Ga₀.₆₂₅Al₀.₃₇₅As/Al₀.₉₃₇₅In₀.₀₆₂₅P heterojunction, coherently strained to (001)-oriented InP; ML-HSE06+SOC (remark: this method failed a lab check); hole barrier from the first layer into the second: 0.56 eV
AlP₀.₅₆₂₅As₀.₄₃₇₅/Ga₀.₃₇₅Al₀.₆₂₅As heterojunction, coherently strained to (110)-oriented GaAs₀.₂₅P₀.₇₅; ML-HSE06+SOC (remark: this method failed a lab check); hole barrier from the first layer into the second: -0.62 eV
GaAs/Si heterojunction, coherently strained to (001)-oriented InP; ML-HSE06+SOC (remark: this method failed a lab check); hole barrier from the first layer into the second: 0.10 eV
Ge₀.₆₂₅Si₀.₃₇₅/Ge₀.₆₈₇₅Si₀.₃₁₂₅ heterojunction, coherently strained to (110)-oriented Si₀.₅Ge₀.₅; ML-HSE06+SOC (remark: this method failed a lab check); hole barrier from the first layer into the second: -0.06 eV
Al₀.₆₂₅Ga₀.₃₇₅As₀.₁₈₇₅Sb₀.₈₁₂₅/In₀.₁₈₇₅Al₀.₁₈₇₅Ga₀.₆₂₅As₀.₁₂₅Sb₀.₈₇₅ heterojunction, coherently strained to (001)-oriented InP; ML-HSE06+SOC (remark: this method failed a lab check); hole barrier from the first layer into the second: -0.31 eV
Ga₀.₇₅In₀.₂₅N/Al₀.₈₁₂₅In₀.₁₈₇₅N heterojunction, coherently strained to (0001)-oriented Al₀.₂₅Ga₀.₇₅N; ML-HSE06+SOC (remark: this method failed a lab check); hole barrier from the first layer into the second: 0.60 eV
In₀.₉₃₇₅Al₀.₀₆₂₅As₀.₅P₀.₅/In₀.₅Al₀.₄₃₇₅Ga₀.₀₆₂₅As₀.₈₇₅Sb₀.₁₂₅ heterojunction, coherently strained to (001)-oriented AlAs; ML-HSE06+SOC (remark: this method failed a lab check); hole barrier from the first layer into the second: -0.18 eV
GaSb/In0.5625Ga0.4375As0.375Sb0.625 on InAs(001); ML-HSE06+SOC (remark: this method failed a lab check); hole barrier from the first layer into the second: 0.10 eV